Estimates for ideal, clean interfaces

barium bromide (101)/LiC (101) interface / ML-r²SCAN+rVV10 / ideal work of separation: 0.33 J/m2
P63/mmc InGaO3(11-20) on I-42d CdSnP2(100) / ML-r²SCAN+rVV10 / ideal work of separation: 1.11 J/m2
interface between nickel monoaluminide (110) and potassium tantalate (110) (cubic perovskite structure) / ML-r²SCAN+rVV10 (remark: this method failed a lab check: a work of adhesion's change between two substrates) / ideal work of separation: 0.91 J/m2
interface between titanium aluminide (101) and calcium fluoride (110) (fluorite structure) / ML-r²SCAN+rVV10 (remark: this method failed a lab check: a work of adhesion's change between two substrates) / ideal work of separation: 0.62 J/m2